Rough figures, taken from calculations and perturbed at random.

Method: approximate r²SCAN (VASP, unrelaxed, k points: 3); property: n-SBH change; structure: S_Ge on the film side of the a-Ti0.50(Si,Ge)0.50/Si0.5Ge0.5 contact (wide sample 3, site 3, neighbors: 4 Ti + 3 Si); value: -0.1 eV.
The n-SBH change obtained with approximate r²SCAN (VASP, relaxed) for Ga for Si in plane 4 (site 1, with 4 Si as neighbours) at a contact of amorphous Ti0.50Si0.50 on Si, sample 6 is 0.5 eV.
Approximate r²SCAN (VASP, unrelaxed, cells: 2) predicts the n-SBH change for wide model 5 of the a-Ti0.50Si0.50/Si interface with P_Si in plane 4 (site 7, 4 Si in the first shell) to be about -0.42 eV.
Turning to Se for Si in the film (site 19, with 7 Ti, 1 Ge and 1 Si as neighbours) at a contact of amorphous Ti0.50(Si,Ge)0.50 on Si0.5Ge0.5, wide sample 2, the approximate HSE06+SOC n-SBH change amounts to about 0.07 eV.
The approximate HSE06+SOC result for the n-SBH change of substitutional B on Si site 1 (1 Ge and 3 Si neighbors) in layer 2 of the a-Ti0.50(Si,Ge)0.50/Si0.5Ge0.5 interface (sample 13) is about 0.1 eV.
The short answer is that the approximate r²SCAN (VASP, relaxed) n-SBH change for wide model 9 of the a-Ti0.50Si0.50/Si interface with Sn_Si in plane 4 (site 8, 4 Si in the first shell) is about 0.0 eV.
Approximate HSE06 (VASP, unrelaxed) | S replacing Si in atomic layer 3 of the interface between amorphous Ti0.50(Si,Ge)0.50 and Si0.5Ge0.5 (site 3, coordinated to 4 Si, wide sample 6) | n-SBH change | -0.63 eV
The entry for a-Zr0.50Si0.50/Si interface model 1 with Ga_Si in plane 4 (site 1, 4 Si in the first shell) records the approximate r²SCAN (VASP, relaxed) n-SBH change as about 0.58 eV.
We consider a-Ti0.50Si0.50/Si interface model 1 with Sb_Si in plane 4 (site 4, 4 Si in the first shell), for which the approximate r²SCAN (VASP, relaxed) n-SBH change is -0.4 eV.
The short answer is that the approximate r²SCAN (VASP, relaxed) n-SBH change for the Sb-for-Si substitution in layer 2 of a-Co0.50Si0.50/Si interface sample 2 (site 4, NN: 1 Co + 4 Si) is about -0.3 eV.
We report the approximate HSE06+SOC n-SBH change for the Ga-on-Si substitution with 1 Ti, 2 Ge and 2 Si neighbours at the a-Ti0.33(Si,Ge)0.67-on-Si0.5Ge0.5 contact (layer 1, site 2, sample 2) as 0.18 eV.
